Throughout this document, values are a machine-learned model's estimates of what the named functional would produce, not calculations or measurements. Some random noise has been added.

In this work, the best-site segregation energy for substitutional Se in the interfacial region of RhGa (relaxed from COD 1540930)/Si(111) (remark: an idealized interface) at the ML-r2SCAN level is about -1.6 eV.
ML-r2SCAN puts the segregation energy (dopant energy at the best interface site minus that inside the semiconductor) for C at a site normally held by Si located at the SiGe(001)/La5Si3 boundary (remark: an idealized interface) at -1.1 eV.
With exchange and correlation described by ML-r2SCAN, the bulk-to-interface segregation energy for a single N atom replacing Si at the interface of Si(111) with an overlayer of PdGa (remark: an idealized interface) is -2.4 eV.
Entry for an extra Ni atom between lattice sites located at the Ge(001)/TiPt8 boundary (remark: an idealized interface): ML-r2SCAN segregation energy (energy change on moving the dopant from inside the semiconductor to its most stable interface site) = -1.5 eV.
For a system consisting of a single Na interstitial at the boundary between Si(110) and a film of GdSi2 (remark: an idealized interface), the ML-r2SCAN interfacial segregation energy is about -1.8 eV.
When one Ga atom in place of a host Si atom placed at the amorphous La2O3-on-Si(001) interface (remark: an idealized interface; a learned potential made the glass) is treated with ML-r2SCAN, the interfacial segregation energy (energy at the preferred interface site, taking the semiconductor interior as zero) is 0.1 eV.
ML-r2SCAN interface segregation energy (referenced to the dopant inside the semiconductor, negative if the best interface site attracts it) for the Li_i defect located at the SiGe(001)/Li boundary (remark: an idealized interface): -0.10 eV.
The entry for one C atom in place of a host Si atom at an interface site in the amorphous Ga2O3/Si(001) stack (remark: an idealized interface; a learned potential made the glass) records the ML-r2SCAN segregation energy (dopant energy at the best interface site minus that inside the semiconductor) as about -1.2 eV.
Q: What is the ML-r2SCAN dopant segregation energy (best interface site relative to the semiconductor interior, negative if the interface is preferred) for Sc5Si3 on SiGe(001) with Bi at a site normally held by Si at the interface (remark: an idealized interface)? A: -1.3 eV.
For the Pt2Ge/Si(001) interface with a single Li interstitial (remark: an idealized interface), the ML-r2SCAN dopant segregation energy (best interface site relative to the semiconductor interior, negative if the interface is preferred) is -1.51 eV.
Estimated interfacial dopant segregation energy for a substitutional S atom at an interface site in the Sc5Pb3/Ge(001) stack (remark: an idealized interface) (ML-r2SCAN): -3.4 eV.
Method: ML-r2SCAN; property: solute segregation energy (energy with the dopant at its preferred interface site less that with it in the semiconductor); structure: a single B atom replacing Ge at the interface of amorphous Sc0.9Si0.1O1.55 on Ge(001) (remark: an idealized interface; a learned potential made the glass); value: about -1.9 eV.
Checked the ML-r2SCAN minimum segregation energy (interface minus semiconductor interior, at the most favourable site) for Ru on Si(111) with the F_i defect at the interface (remark: an idealized interface) and got -0.9 eV.
Evaluating the interface segregation energy (lowest-energy interface site minus semiconductor bulk site) for the amorphous In0.9P0.1O1.6/Si(001) interface with an interstitial Fe atom (remark: an idealized interface; a learned potential made the glass) with ML-r2SCAN gives -0.47 eV.
Our ML-r2SCAN estimate of the segregation energy (dopant energy at the best interface site minus that inside the semiconductor) for substitutional B at the buried interface of amorphous Al0.9Mg0.1O1.45-covered SiGe(001) (remark: an idealized interface; a learned potential made the glass) is about -0.4 eV.
We consider the Ru (hcp)/SiGe(001) heterointerface hosting the C_i defect (remark: an idealized interface), for which the ML-r2SCAN interfacial segregation energy (energy at the preferred interface site, taking the semiconductor interior as zero) is about -2.39 eV.
